Estimates for ideal, clean interfaces

[ML-r2SCAN+rVV10] interface between Rh (001) and VSi-terminated V3Si (001) (remark: this method has passed no lab check, and failed one on pairs that react): work of separation = 5.8 J/m²